Machine-learning estimates, not calculations

zircon-type ZrSiO₄, Cd_{Zr}–K_{Si} center; surrogate hybrid DFT (HSE06) (remark: shallow levels aren't counted); (2-/-) double acceptor level above the valence band: 2.06 eV
romarchite (tin(II) oxide), Ag_{Sn}–As_{Sn} center; ML-hybrid DFT (HSE06) (remark: shallow levels aren't counted); (0/+) donor level above the valence band: 0.08 eV
hafnium zirconate in Pc, Al_{Zr}–Li_{Hf} center, ordered mixed crystal; ML-estimated hybrid DFT (HSE06) (remark: shallow levels aren't counted); (-/0) acceptor level above the valence band: 1.35 eV
wurtzite aluminium nitride, Ge_{Al}–Naᵢ center; surrogate hybrid DFT (HSE06) (remark: shallow levels aren't counted); (-/0) acceptor level above the valence band: 5.42 eV
monoclinic gallium sesquioxide, Cl_{O}–Mo_{Ga} center; surrogate hybrid DFT (HSE06) (remark: shallow levels aren't counted); (+/2+) double donor level above the valence band: 2.57 eV
diamond cubic elemental silicon in Fd3̄m, Fᵢ–Niᵢ center; estimated hybrid DFT (HSE06) (remark: shallow levels aren't counted); (-/+) transition level above the valence band: 0.73 eV
tungstenite (tungsten(IV) sulfide) in P6₃/mmc, Ga_{W}–Hf_{W} center; surrogate hybrid DFT (HSE06) (remark: shallow levels aren't counted); (3-/2-) triple acceptor level above the valence band: 1.1 eV
zinc-blende SiGe in F-43m, As on Si's site next to interstitial Ni, an ordered alloy; ML-hybrid DFT (HSE06) (remark: shallow levels aren't counted); (0/+) donor level above the valence band: 1.02 eV